Every entry in this file is a machine-learned estimate of what the listed functional would return, not a calculated or measured result. Some random noise has been added.

Going by surrogate HSE06, the interstitial trapping energy (energy before capture minus energy after, neutral charge states throughout) for the Co interstitial held at a vacancy decorated with one Ga on adjacent substitutional sites in Si (Fd-3m) should be 3.42 eV.
We consider interstitial Ni added to a monovacancy with three N substituted in its first shell in Si (Fd-3m) (remark: all defects neutral), for which the surrogate HSE06 binding energy of the added interstitial is 2.0 eV.
For reference, the surrogate HSE06 defect binding energy (pair and separate parts all uncharged, positive means bound) for SiGe, ordered as zinc blende (the real alloy is random) containing a single Cr interstitial and a single F interstitial as nearest neighbours is 1.11 eV.
The total binding energy (fully separated minus clustered, neutral charge states throughout) that surrogate HSE06 assigns to the AlBi2V cluster in Si (Fd-3m) is 5.0 eV.
For the Hf_i defect bound to a vacant site bordered by one P in substitutional positions in germanium (remark: all defects neutral), we find the surrogate HSE06 stepwise interstitial binding energy to be 3.52 eV.
Next is the vacancy-dopant cluster As2SbV in silicon, where surrogate HSE06 puts the overall cluster binding energy (all species neutral, positive when more stable than the fully separated parts) at 5.02 eV.
Based on surrogate HSE06, the defect-defect binding energy for a single Ru interstitial as a nearest neighbour of substitutional Sr on the Ge site in SiGe, ordered as zinc blende (the real alloy is random) (remark: all defects neutral) is estimated at about 2.6 eV.
Here the pair stabilization energy (energy saved by combining two neutral defects into a neutral complex) for the Al interstitial and interstitial Al on neighbouring sites in Si (Fd-3m) is given by surrogate HSE06 as about 0.97 eV.
The surrogate HSE06 data give the association energy (energy released on pairing, with all species neutral) for the Hf_Ge substitutional defect and the Se-on-Ge substitution on neighbouring sites in Ge as about 1.6 eV.
For a substitutional Sn atom and the Cr_Si substitutional defect on neighbouring sites in silicon, surrogate HSE06 gives the pair binding strength (energy by which the neutral pair lies below its separate neutral constituents) as 0.4 eV.
[surrogate HSE06] The binding energy (cost of moving the two defects far apart, all species neutral) for Mn at an interstitial site adjacent to the B_i defect in SiGe is 2.4 eV.
The surrogate HSE06 number for the pair binding strength (energy by which the neutral pair lies below its separate neutral constituents) of the Ti_i defect and one Pt atom in an interstitial position side by side in silicon is 0.92 eV.
Property: neutral binding energy (referenced to the two isolated neutral defects, positive if pairing is favoured); system: a substitutional Hf atom and Mg on the Si sublattice side by side in silicon; surrogate HSE06 value: 1.76 eV.
The surrogate HSE06 defect-defect binding energy for a pair of adjacent defects in SiGe, ordered as zinc blende (the real alloy is random) comprising a single Pd atom replacing Si and the P_Ge substitutional defect (remark: all defects neutral) is 2.18 eV.
Note on a vacancy with two Mg on neighbouring lattice sites in germanium after capturing a single Mn interstitial (remark: all defects neutral): binding energy of the added interstitial with surrogate HSE06 is about 2.0 eV.
At the surrogate HSE06 level, the binding energy for Br on a host lattice site as a nearest neighbour of a single Au atom replacing Si in Si (Fd-3m) (remark: all defects neutral) is 2.2 eV.
